# Machine-learning estimates for real and hypothetical materials (not first-principles results)

[ML-r2SCAN+rVV10 with HSE06 band edges] YSi(010)/Te(10-10) (remark: this method failed a lab check): electron barrier = 0.35 eV
[ML-r2SCAN+rVV10 with HSE06 band edges] Re(10-10)/PbSe(100) (remark: this method failed a lab check): electron barrier = -0.13 eV
[ML-r2SCAN+rVV10 with HSE06 band edges] P63/mmc Ru(10-10) on Pbca ZnSb(001) (remark: this method failed a lab check): electron barrier = 0.55 eV
[ML-r2SCAN+rVV10 with HSE06 band edges] Ni3Se2(10-11)/MgH2(110), fit 3 (remark: this method failed a lab check): electron barrier = 1.69 eV
[ML-r2SCAN+rVV10 with HSE06 band edges] MoSi2(001)/Ca2Ge(001) (remark: this method failed a lab check): electron barrier = 0.63 eV
[ML-r2SCAN+rVV10 with HSE06 band edges] monoclinic MoO2(10-1)/SrSb2O6(11-20) (remark: this method failed a lab check): electron barrier = 1.11 eV
[ML-r2SCAN+rVV10 with HSE06 band edges] VH2(111)/hexagonal Si3N4(10-10) (remark: this method failed a lab check): electron barrier = 3.78 eV
[ML-r2SCAN+rVV10 with HSE06 band edges] TiC(100)/CuScS2(11-20) (remark: this method failed a lab check): electron barrier = 1.13 eV
[ML-r2SCAN+rVV10 with HSE06 band edges] P63/mmc Co(0001) on P63/mmc MoS2(0001) (remark: this method failed a lab check): electron barrier = 0.60 eV
[ML-r2SCAN+rVV10 with HSE06 band edges] VN(100)/Na2O(111) (remark: this method failed a lab check): electron barrier = 2.24 eV
[ML-r2SCAN+rVV10 with HSE06 band edges] TiSi2(010) (Cmcm)/Te2SO7(110) (remark: this method failed a lab check): electron barrier = 2.27 eV
[ML-r2SCAN+rVV10 with HSE06 band edges] P42/mnm V8N(110) on P2/c YTaO4(001) (remark: this method failed a lab check): electron barrier = 1.26 eV
[ML-r2SCAN+rVV10 with HSE06 band edges] TaB2(10-11)/Ca2Sn(001) (remark: this method failed a lab check): electron barrier = 0.47 eV
[ML-r2SCAN+rVV10 with HSE06 band edges] Pm-3m LaPb3(100) on Fm-3m CaSe(100), fit 2 (remark: this method failed a lab check): electron barrier = 0.55 eV
[ML-r2SCAN+rVV10 with HSE06 band edges] Mg(0001)/SrSnO3(001) (remark: this method failed a lab check): electron barrier = -0.33 eV
[ML-r2SCAN+rVV10 with HSE06 band edges] VNi3(101)/Ba2ZrO4(001) (remark: this method failed a lab check): electron barrier = 0.42 eV